Surrogate-model predictions

Formula  Method  Remark  W_sep [J/m2]
Fm-3m TbTe(100) on R-3m RbSmO2(0001)  surrogate r2SCAN+rVV10  this method failed a lab check: work of separation  0.22
P6_3/mmc Zr(10-10)/Fm-3m CaF2(111) interface  surrogate r2SCAN+rVV10  this method failed a lab check: work of separation  0.95
Pnnm Pd2B(110)/Fm-3m Cu(110) interface  surrogate r2SCAN+rVV10  -  3.16
R-3m NaInSe2(10-14)/F-43m Li2AgSb(110) interface  surrogate r2SCAN+rVV10  -  0.62
Pm-3m Cu3Au(111)/P6_3mc BeO(0001)B interface  surrogate r2SCAN+rVV10  this method failed a lab check: work of separation  1.16
P6_3/mmc SrAgP(10-10)/Fm-3m LaN(100) interface  surrogate r2SCAN+rVV10  -  0.88
P4_2/mnm IrO2(110)/P6/mmm TaB2(0001) interface  surrogate r2SCAN+rVV10  -  4.64
F-43m CdSe(111)A on Pnma GeS(100)  surrogate r2SCAN+rVV10  -  0.35